Q: What does ML-r2SCAN+rVV10 give for tetragonal ordered Zn<sub>0.2</sub>Mg<sub>0.8</sub>Se in P4<sub>2</sub>/mmc?
A: The ρ is 3.99 g/cc.